Within ML-HSE06, RbSr₁₅VN₈O₆ (C2/c, monoclinic) is found to have a predicted lowest direct bandgap of 2.05 eV.

PaSn₁₄O₇F₃₃ (Cmcm, orthorhombic) was studied in ML-HSE06, where its predicted lowest direct bandgap equals 3.47 eV.